Estimated by a model fitted to DFT

Q: What does ML-HSE06 give for the B_C-Ge_C pair in 3C-SiC (space group F-43m)?
A: The equilibrium binding energy at the conduction band's bottom is 0.05 eV.

Q: What does estimated HSE06 give for boron substituting for silicon next to magnesium substituting for silicon in diamond cubic Si (space group Fd-3m)?
A: The binding energy (positive if they attract) (Fermi level at the conduction band's bottom) is -0.54 eV.

Task: estimate the estimated HSE06 result for yttrium replacing an aluminum atom paired with interstitial beryllium in θ-Al2O3.
Answer: binding energy with the Fermi level at mid-gap 0.22 eV

Q: What does ML-HSE06 give for the Fe_Hf-Sn_Hf pair in baddeleyite-type HfO2?
A: The association energy for Fe_Hf(-2) + Sn_Hf(-2) → Fe_Hf–Sn_Hf(-4) is -0.58 eV.

Q: What does ML-predicted HSE06 give for a nearest-neighbor pair of a Fe atom occupying a Si site and As at a Si site in α-quartz SiO2?
A: The binding energy (positive if they attract) (between neutral defects) is 3.57 eV.

Q: What does ML-predicted HSE06 give for As in place of one Ga atom next to Ge substituting for Ga in hexagonal GaN?
A: The binding energy when E_F lies at the valence band's top is -0.94 eV.

Q: What does estimated HSE06 give for Ni on Ga's site next to Sn on Ga's site in β-Ga2O3?
A: The binding energy of the 0 complex is 0.39 eV.

Task: estimate the estimated HSE06 result for In in place of one Zr atom next to a vacant Zr site in Hf0.5Zr0.5O2 in hafnia's polar orthorhombic form, with Hf and Zr in alternate (001) planes.
Answer: fixed-charge binding energy for In_Zr(-1) + v_Zr(-2) → In_Zr–v_Zr(-3) 0.09 eV

Task: estimate the estimated HSE06 result for C on the In site paired with the In vacancy in bixbyite In2O3.
Answer: binding energy for all-neutral constituents 2.11 eV